Machine-learning estimates, not calculations

Compound & Symmetry & Case & Method & Result \\
\hline
rutile SnO2 & P42/mnm & nearest-neighbor pair of the oxygen vacancy and substitutional carbon on the oxygen sublattice & ML-predicted HSE06 & binding energy (positive if they attract) (Fermi level at the conduction band's bottom) 1.1 eV \\
hexagonal La2O3 & - & complex of germanium in place of one lanthanum atom and magnesium on the lanthanum site & ML-estimated HSE06 & energy gain upon Ge_La(-1) + Mg_La(-1) → Ge_La–Mg_La(-2) 0.15 eV \\
monoclinic HfO2 & - & As on O's site next to Sc on Hf's site & estimated HSE06 & E_B (neutral) 2.5 eV \\
4H-SiC & P63mc & Cu interstitial beside F substituting for C & ML-predicted HSE06 & binding energy, neutral complex from neutral partners 2.46 eV \\
zinc-blende InP & - & nearest-neighbor pair of a S_P substitution and iodine on the phosphorus site & ML-estimated HSE06 & pair binding energy for a Fermi level at the valence band's top -0.54 eV \\
α-Al2O3 & - & C_Al substitution beside substitutional Ba on the Al sublattice & surrogate HSE06 & binding energy of the complex formed via Ba_Al(+1) + C_Al(+1) → Ba_Al–C_Al(+2) 1.5 eV \\
Hf0.5Zr0.5O2 in hafnia's polar orthorhombic form, with Hf and Zr in alternate (001) planes & - & N on the O site next to a Sc atom occupying a Zr site & estimated HSE06 & binding energy of the 0 complex 0.37 eV \\
crystalline InGaZnO4, with Ga and Zn ordered in rows & - & nearest-neighbor pair of zirconium on the zinc site and beryllium substituting for indium & ML-HSE06 & charge-neutral pair binding energy 3.05 eV \\